## Zr3Cd2Cu4B6Pd3 (space group Pnma, No. 62)
ML-r2SCAN results
volume magnetization μ0M: 0.015 T

## NiGa2Se4 (space group P-3c1, No. 165)
ML-r²SCAN+rVV10 results
volume magnetization μ0M: 0.001 T

## ZnMn4O5 (space group I4/m, No. 87)
ML-r²SCAN+U results
volume magnetization μ0M: 0.000 T

## Na9MnCu21O16 (space group R-3)
ML-r²SCANh results
volume magnetization μ0M: 0.067 T

## HfNiCu4 (space group F-43m, No. 216)
ML-r2SCAN results
volume magnetization μ0M: 0.029 T

## C11H8Br2CuN2O (space group P-1, No. 2)
ML-r²SCAN+rVV10 results
volume magnetization μ0M: 0.030 T

## Hg2NiSiO5 (space group C2/m, No. 12)
ML-r²SCAN+U results
volume magnetization μ0M: 0.000 T

## Cu7Co6ScO14 (space group R-3)
ML-r²SCAN+U results
volume magnetization μ0M: 0.005 T

## Sr15Hf2Cu3Bi13 (space group Pmma, No. 51)
ML-r²SCAN+rVV10 results
volume magnetization μ0M: 0.006 T

## Mg24Be2Zn2CuSn3O32 (space group P3m1, No. 156)
ML-r²SCAN+U results
volume magnetization μ0M: 0.012 T

## CuCeVS4 (space group Pmma)
ML-r2SCAN results
volume magnetization μ0M: 0.203 T

## Co(BF4)F (space group C2/c)
ML-r²SCAN+U results
volume magnetization μ0M: 0.009 T